Estimates for ideal, clean interfaces

At the surrogate r²SCAN+rVV10 level, diiron boride (211) (I4/mcm)/tantalum oxynitride (11-1) (P2<sub>1</sub>/c) (remark: this method failed a lab check: work of separation) shows a work of separation of 1.96 J m-2.
At the surrogate r²SCAN+rVV10 level, gallium selenide (0001) (P6<sub>3</sub>/mmc)/hafnium diselenide (0001) (P-3m1) shows a work of separation of 0.29 J m-2.
At the surrogate r²SCAN+rVV10 level, zirconium monosulfide (001) (P4/nmm)/boron nitride (0001) (P6<sub>3</sub>/mmc) (remark: this method failed a lab check: work of separation) shows a work of separation of 0.4 J m-2.
At the surrogate r²SCAN+rVV10 level, zirconium disilicide (010) (Cmcm)/Sr<sub>3</sub>Sn<sub>2</sub>O<sub>7</sub>(100) (Cmcm) (remark: this method failed a lab check: work of separation) shows a work of separation of 1.18 J m-2.
According to surrogate r²SCAN+rVV10, I4/mmm WSi2(101) on P-43m Cu3VS4(110) (remark: this method failed a lab check: work of separation) has a work of separation of 1.3 J m-2.
At the surrogate r²SCAN+rVV10 level, the titanium nitride (001)–boron nitride (110) (zinc blende structure) interface (remark: this method failed its lab check) shows a work of separation of 1.06 J m-2.
At the surrogate r²SCAN+rVV10 level, tantalum diarsenide (20-1) (C2/m)/Na<sub>3</sub>AgO<sub>2</sub>(011) (Ibam) (remark: this method failed a lab check: work of separation) shows a work of separation of 1.29 J m-2.
According to surrogate r²SCAN+rVV10, Im-3m Mo(111) on P-3m1 Pr2O2S(01-11) (remark: this method failed a lab check: work of separation) has a work of separation of 1.67 J m-2.
At the surrogate r²SCAN+rVV10 level, the silver(001)–hafnium oxide (101) (tetragonal zirconia structure) interface (remark: this method failed a lab check: a work of adhesion's change between two substrates) shows a work of separation of 0.76 J m-2.
At the surrogate r²SCAN+rVV10 level, AgScO<sub>2</sub>(01-12) (R-3m)/barium hydride iodide (001) (P4/nmm) shows a work of separation of 0.3 J m-2.
At the surrogate r²SCAN+rVV10 level, R-3m B13C2(01-12) on P63/mmc Pt2B(10-10) shows a work of separation of 3.7 J m-2.
At the surrogate r²SCAN+rVV10 level, LuIr<sub>2</sub>(111) (Fd-3m)/BaMg<sub>2</sub>As<sub>2</sub>(0001) (P-3m1) (remark: this method failed a lab check: work of separation) shows a work of separation of 1.96 J m-2.
At the surrogate r²SCAN+rVV10 level, Zr<sub>3</sub>Ge(100) (P4<sub>2</sub>/n)/cobalt sulfarsenide (010) (Pca2<sub>1</sub>) (remark: this method failed a lab check: work of separation) shows a work of separation of 3.55 J m-2.
At the surrogate r²SCAN+rVV10 level, gallium antimonide (100) (F-43m)/thorium tetrachloride (001) (I4<sub>1</sub>/amd) shows a work of separation of 0.43 J m-2.
According to surrogate r²SCAN+rVV10, lithium(100) (Im-3m)/niobium diselenide (0001) (P6<sub>3</sub>/mmc) has a work of separation of 2.19 J m-2.
According to surrogate r²SCAN+rVV10, hafnium(10-11) (P6<sub>3</sub>/mmc)/Co<sub>2</sub>FeSi(110) (Fm-3m) has a work of separation of 4.26 J m-2.
At the surrogate r²SCAN+rVV10 level, holmium monosulfide (100) (Fm-3m)/AuZn(100) (Pm-3m) shows a work of separation of 1.74 J m-2.
According to surrogate r²SCAN+rVV10, LaRh<sub>2</sub>(111) (Fd-3m)/SiC<sub>2</sub>N<sub>4</sub>(111) (Pn-3m) (remark: this method failed a lab check: work of separation) has a work of separation of 1.75 J m-2.
At the surrogate r²SCAN+rVV10 level, P-6m2 TaN(11-20) on R-3m As(0001) shows a work of separation of 1.99 J m-2.
At the surrogate r²SCAN+rVV10 level, TiTc(100) (Pm-3m)/molybdenum monoboride (001) (I4<sub>1</sub>/amd) shows a work of separation of 5.91 J m-2.
At the surrogate r²SCAN+rVV10 level, Fm-3m TbN(100) on F-43m CuBr(100) shows a work of separation of 1.01 J m-2.
At the surrogate r²SCAN+rVV10 level, molybdenum(111) (Im-3m)/vanadium aluminum carbide (0001) (P6<sub>3</sub>/mmc) shows a work of separation of 4.58 J m-2.
At the surrogate r²SCAN+rVV10 level, Immm K2PtS2(001) on Fd-3m Ca2Ta2O7(110) shows a work of separation of 0.53 J m-2.
At the surrogate r²SCAN+rVV10 level, ruthenium diselenide (100) (Pa-3)/Cu<sub>2</sub>CdSiTe<sub>4</sub>(001) (I-42m) shows a work of separation of 1.02 J m-2.